Values estimated by a neural network for materials that may not exist (not calculations).

Y2SiPd2C (space group P-1), (01-1) surface; ML-r2SCAN meta-GGA; work function: 3.50 eV
(010)-oriented Sr3Sn2O7 surface (space group Cmcm); ML-r2SCAN meta-GGA; ionization potential: 4.42 eV
W2B(101) covered by Ta(110); ML-r2SCAN+rVV10 (remark: this method failed a lab check); work of separation: 5.46 J/m²
La2Ni3AlSn4 (space group P-4m2); ML-r2SCAN meta-GGA; plasma frequency: 3.90 eV
HfSn2P4 (space group R-3m), (01-18) surface; ML-r2SCAN meta-GGA; surface energy: 0.49 J/m2
BiScO3/Ca0.5Pb0.5SnO3 grown on PrScO3(001); an ML model of a dielectric-dependent hybrid + spin-orbit coupling (remark: this method failed a lab check); hole barrier from the first layer into the second: 0.11 eV
CuCdF4 (space group C2/c); ML-r2SCAN meta-GGA; bulk modulus: 82 GPa
Hf2Sn3Ir5Se12O8 (space group Pmma), Ir_Sn + Sn_Ir antisite pair, charge: 0; ML-r2SCAN meta-GGA; energy to exchange two nearby atoms: 1.78 eV